Surrogate-model predictions

formula; theory; remark; result
Pnma SrRuO3(100) on P213 FeSi(110); ML-r2SCAN+rVV10; this method failed a lab check: work of separation; separation work 2.3 J/m^2
P63/mmc Ta2GaC(0001) on Fm-3m Be2C(111); ML-r2SCAN+rVV10; this method failed a lab check: work of separation; separation work 4.7 J/m^2
α-BiTaO4(100) covered by rhombohedral RbSmSe2(10-14); ML-r2SCAN+rVV10; -; separation work 0.9 J/m^2
monoclinic MgV2O6(10-1) covered by trigonal Ni2In3(10-10); ML-r2SCAN+rVV10; this method failed a lab check: work of separation; separation work 0.9 J/m^2
tetragonal TiH2(112) covered by cubic Sc3InN(110); ML-r2SCAN+rVV10; -; separation work 2.3 J/m^2
LaAlO3(11−20) covered by Ni(111); ML-r2SCAN+rVV10; this method failed a lab check: a work of adhesion's change between two substrates; ideal work of separation (W_sep) 1.4 J/m^2
I4/mmm NbPd3(101) on P21/m HfTe3(001); ML-r2SCAN+rVV10; -; separation work 2.5 J/m^2
tetragonal Hf3Ge2(100) covered by monoclinic Ta2Se3(10-1); ML-r2SCAN+rVV10; -; separation work 1.5 J/m^2
tetragonal MnO2(110) covered by rhombohedral CuFeO2(01-12); ML-r2SCAN+rVV10; -; separation work 1.7 J/m^2
cubic GaP(100) covered by rhombohedral YI3(0001); ML-r2SCAN+rVV10; -; separation work 0.3 J/m^2
Pm-3m NdCd(110) on Pnma NdRhO3(100); ML-r2SCAN+rVV10; this method failed a lab check: work of separation; separation work 3.8 J/m^2
monoclinic SrBi2O4(100) covered by MAX-phase Ti2AlN(10-10); ML-r2SCAN+rVV10; this method failed a lab check: work of separation; separation work 0.7 J/m^2